Predictions of a model fitted to DFT for real and hypothetical materials (not calculations)

compound; symmetry; system; method; valence band maximum below the vacuum level [eV]
cobalt monoxide (CoO); Fm-3m, #225; (211) surface plane, from the bulk band edges; ML-r2SCAN; 4.96
calcium tin oxide (CaSnO3); R-3, #148; (4-1-32) surface plane, from the bulk band edges; ML-r2SCAN; 6.75
Ba3Sr3Nb2O12; P1; (111) surface, from the bulk band edges; ML-HSE06; 4.32
Ba2InO3F; P4/nmm; (100) surface, from the bulk band edges; ML-HSE06; 4.35
CsCuFe2Se3S; Imm2; (110) surface, from the bulk band edges; ML-r2SCAN; 4.81
Hg2P3Cl; C2/c; (20-1) surface, from the bulk band edges; ML-HSE06; 6.14
LiThF5; I41/a; (001) surface, from the bulk band edges; ML-HSE06; 10.62
Hg4Zn3BeSe8; P-31c, #163; (20-21) surface plane, from the bulk band edges; ML-r2SCAN+rVV10; 5.72